Formula & Space group & Case & Method & Remark & Result \\
\hline
cubic ScPt$_{3}$(110)/β-TeO$_{3}$(11$\bar{2}$0), coincidence cell 2 & - & - & ML-r²SCAN+rVV10 with HSE06 band edges & this method failed a lab check & electron barrier -0.25 eV \\
KNb$_{x}$Sb$_{1-x}$O$_{3}$ (x = 0.75)/KTaO$_{3}$ interface (substrate: K$_{0.5}$Ag$_{0.5}$TaO$_{3}$(001)) & - & - & an ML model of a dielectric-dependent hybrid + SOC & this method failed a lab check & hole barrier from the first layer into the second -0.03 eV \\
amorphous Ge42Si19Sb10Se29 & - & - & an ML model of a learned potential & - & density 4.47 g/cm³ \\
amorphous S$_{70}$Se$_{7}$Si$_{23}$ & - & - & ML-r²SCAN+D3 & a learned potential made the glass & predicted gap without tail states 2.73 eV \\
amorphous B$_{11}$Co$_{34}$Hf$_{55}$ & - & - & ML-r2SCAN & a learned potential made the glass & density 12.56 g/cm³ \\
Fm-3m HfN(100) on I-42m Cu2CdGeSe4(001) & - & - & ML-r²SCAN+rVV10 with HSE06 band edges & this method failed a lab check & electron barrier 0.29 eV \\
VRh$_{3}$Al$_{2}$ & P4/mmm, #123 & - & ML-r2SCAN & - & bulk modulus 217 GPa \\
PbSbO$_{3}$ & R$\bar{3}$, #148 & (10$\bar{1}$1) face & ML-r2SCAN & - & surface energy 0.19 J/m2 \\
BeCu on a H-terminated diamond(100) substrate & - & - & ML-r2SCAN & - & interface energy 2.04 J/m² \\
Mg3ZnS4 & P-43m & Al on Zn's site & ML-r²SCAN with HSE06 band edges & further charges may be stable & transition level above valence band (+1/0) 3.99 eV \\
Sr$_{2}$Bi$_{2}$HfTa$_{2}$O$_{12}$ & Pc, #7 & at a temperature of 300 K & ML-r2SCAN & - & isotopically pure lattice thermal conductivity 1.49 W/(m K) \\
Zn2Be3Te5 & C2 & temperature: 300 & ML-r2SCAN & - & mean lattice thermal conductivity with one isotope of each element at 300 K by the Boltzmann equation in r2SCAN 17.8 W/(m K) \\
film of largely disordered Au$_{3}$Cr on ZrO$_{2}$ & - & - & ML-r2SCAN & a learned potential made the glass; this method failed a lab check & effective work function 4.49 eV \\
Ti$_{3}$V$_{3}$C$_{5}$ & Cm, #8 & - & ML-r2SCAN & - & predicted band gap 0.00 eV \\
SrBiCuOS$_{2}$ & P2$_{1}$/m, #11 & - & ML-HSE06 & - & predicted band gap 2.11 eV \\
amorphous Ge$_{25}$Se$_{22}$Si$_{46}$Sn$_{7}$ & - & - & ML-r2SCAN & a learned potential made the glass & static dielectric constant 17.7 \\
Ti$_{2}$Pd on a Si(111) substrate, with segregated Be & - & - & ML-r²SCAN with HSE06 band edges & this method failed a lab check & electron barrier 0.38 eV \\
film of Mn on SiO$_{2}$ & - & - & ML-r2SCAN & a learned potential made the glass & unrelaxed work of separation 1.37 J/m² \\
Zn$_{2}$PdIn & Fm$\bar{3}$m, #225 & (311) face & ML-r2SCAN & - & surface energy 0.67 J/m2 \\
KAsO$_{3}$ & P$\bar{1}$, #2 & neutral K monovacancy (VK), under potassium-rich conditions & ML-r2SCAN & - & formation energy 6.08 eV \\
Ag & - & isolated Zn solute atom & ML-r2SCAN & - & heat of solution from its element -0.06 eV \\
IrSn2 on ZnSe(110) & - & - & ML-r²SCAN with HSE06 band edges & this method failed a lab check & electron barrier 1.08 eV \\
amorphous La$_{0.61}$Ba$_{0.39}$O$_{1.305}$ & - & - & ML-r2SCAN & a learned potential made the glass & static dielectric constant 21.3 \\
Fe$_{21}$Sn$_{2}$B$_{6}$ & Fm$\bar{3}$m, #225 & Fe_Sn–Sn_Fe double antisite, charge: 0 & ML-r2SCAN & - & energy to exchange two nearby atoms 0.58 eV \\